Rough figures, taken from calculations and perturbed at random.

Evaluating the ΔEv (SnSe2 relative to InOBr) for a bilayer with indium oxybromide on top of tin diselenide (remark: this method failed a lab check: barrier for holes) with approximate r2SCAN+rVV10 with HSE06 band edges gives 1.8 eV.
Note that the approximate r2SCAN+rVV10 with HSE06 band edges ΔEv (MoSeTe relative to PtTe2) for a bilayer with platinum ditelluride on top of MoSeTe (remark: this method failed a lab check: barrier for holes) is -0.28 eV.
For the ΔEv (WTeSe relative to HfSeS) of a bilayer with HfSeS on top of WTeSe (remark: this method failed a lab check: barrier for holes), approximate r2SCAN+rVV10 with HSE06 band edges yields about 0.4 eV.
Estimated ΔEv (Cu2WS4 relative to MoS2) for a bilayer with molybdenum disulfide on top of copper tungsten sulfide (remark: this method failed a lab check: barrier for holes) (approximate r2SCAN+rVV10 with HSE06 band edges): -0.17 eV.
The table lists the approximate r2SCAN+rVV10 with HSE06 band edges ΔEv (PtSeTe relative to PbI2) for a bilayer with lead iodide on top of PtSeTe (remark: this method failed a lab check: barrier for holes) as about 2.3 eV.
